1. scandium gold platinum nitride (Sc<sub>2</sub>AuPtN) (P4/mmm, #123): ML-r²SCAN imaginary part of the dielectric constant due to interband transitions at 3 eV 8.7